Machine-learning estimates, not calculations

ML-estimated r²SCAN+rVV10 predicts that C2/c Pd5B2(201) on Fm-3m SrCl2(111) (remark: this method failed a lab check: work of separation) has a work of separation per unit area of 0.63 J m-2.
ML-estimated r²SCAN+rVV10 predicts that La(0001) [P6$_{3}$/mmc] on Li$_{2}$Se(111) [Fm$\bar{3}$m] (remark: this method failed a lab check: work of separation) has a work of separation per unit area of 0.64 J m-2.
ML-estimated r²SCAN+rVV10 gives the orthorhombic perovskite-structured CaTiO$_{3}$(100)–Ni(001) interface (remark: this method failed a lab check: a work of adhesion's change between two substrates) an interface separation energy of 1.51 J m-2.
ML-estimated r²SCAN+rVV10 predicts that Sn(100) on LaGaO3(100) (orthorhombic perovskite structure) (remark: this method failed a lab check: a work of adhesion's change between two substrates) has an interface separation energy of 0.8 J m-2.
ML-estimated r²SCAN+rVV10 predicts that MnGa(001) [P4/mmm] on RbNdSe$_{2}$(10$\bar{1}$1) [R$\bar{3}$m] (remark: this method failed a lab check: work of separation) has a work of separation per unit area of 1.02 J m-2.
ML-estimated r²SCAN+rVV10 gives Fm-3m NbC(100) on Fm-3m Pb(110) a work of separation per unit area of 0.96 J m-2.
ML-estimated r²SCAN+rVV10 gives Pbam Ru5Si3(010) on P6422 TaSi2(10-10) a work of separation per unit area of 5.17 J m-2.
ML-estimated r²SCAN+rVV10 predicts that LaAsTe(001) [Pnma] on RbPrSe$_{2}$(0001) [R$\bar{3}$m] has a work of separation per unit area of 0.63 J m-2.
ML-estimated r²SCAN+rVV10 predicts that LaSe(100) [Fm$\bar{3}$m] on CaO(100) [Fm$\bar{3}$m] (remark: this method failed a lab check: work of separation) has a work of separation per unit area of 0.55 J m-2.
ML-estimated r²SCAN+rVV10 gives Mg(0001) [P6$_{3}$/mmc] on Ba$_{3}$MgNb$_{2}$O$_{9}$(0001) [P$\bar{3}$m1] (remark: this method failed a lab check: work of separation) a work of separation per unit area of 1.21 J m-2.
ML-estimated r²SCAN+rVV10 predicts that AlInN$_{2}$(100) [Pmc2$_{1}$] [wurtzite (11-20)] on ThCu$_{2}$P$_{2}$(10$\bar{1}$1) [P$\bar{3}$m1] has a work of separation per unit area of 1.68 J m-2.
ML-estimated r²SCAN+rVV10 predicts that the Y-terminated aluminium diboride-structured YB$_{2}$(0001)–Cu(111) interface (remark: this method has passed no lab check, and failed one on pairs that react) has an interface separation energy of 2.96 J m-2.
ML-estimated r²SCAN+rVV10 gives MgAl$_{2}$Se$_{4}$(0001) [R$\bar{3}$m] on RbDyO$_{2}$(10$\bar{1}$4) [R$\bar{3}$m] a work of separation per unit area of 0.32 J m-2.
ML-estimated r²SCAN+rVV10 gives Ba$_{2}$ZnBi$_{2}$(011) [Ibam] on GaGeTe(0001) [R$\bar{3}$m] a work of separation per unit area of 0.35 J m-2.
ML-estimated r²SCAN+rVV10 predicts that KYS$_{2}$(10$\bar{1}$4) [R$\bar{3}$m] on BaAgP(0001) [P6$_{3}$/mmc] has a work of separation per unit area of 0.58 J m-2.
ML-estimated r²SCAN+rVV10 gives P-421m BaTe3(100) on F-43m ZnSe(110) a work of separation per unit area of 0.29 J m-2.
ML-estimated r²SCAN+rVV10 gives ZnAl$_{2}$O$_{4}$(110) [Fd$\bar{3}$m] on InSb(110) [F$\bar{4}$3m] a work of separation per unit area of 0.6 J m-2.
ML-estimated r²SCAN+rVV10 gives Ba$_{2}$Nb$_{5}$O$_{9}$(001) [P4/mmm] on TbHg(100) [Pm$\bar{3}$m] a work of separation per unit area of 2.23 J m-2.
ML-estimated r²SCAN+rVV10 predicts that ScTe(10$\bar{1}$3) [P6$_{3}$/mmc] on NiAl(111) [Pm$\bar{3}$m] has a work of separation per unit area of 2.74 J m-2.
ML-estimated r²SCAN+rVV10 predicts that TeO$_{2}$(110) [P4$_{1}$2$_{1}$2] on BaMg$_{2}$P$_{2}$(0001) [P$\bar{3}$m1] has a work of separation per unit area of 1.2 J m-2.
ML-estimated r²SCAN+rVV10 gives P-6m2 TaN(10-10) on R-3m KHoS2(10-14) (remark: this method failed a lab check: work of separation) a work of separation per unit area of 0.76 J m-2.
ML-estimated r²SCAN+rVV10 predicts that Au(111) [Fm$\bar{3}$m] on Ru$_{4}$Si$_{3}$(001) [Pnma] has a work of separation per unit area of 2.91 J m-2.
ML-estimated r²SCAN+rVV10 predicts that Mo$_{3}$Te$_{4}$(01$\bar{1}$2) [R$\bar{3}$] on Co(110) [Fm$\bar{3}$m] has a work of separation per unit area of 1.9 J m-2.
ML-estimated r²SCAN+rVV10 predicts that Pa-3 PdSb2(110) on P21/c Pt5Se4(001) has a work of separation per unit area of 1.37 J m-2.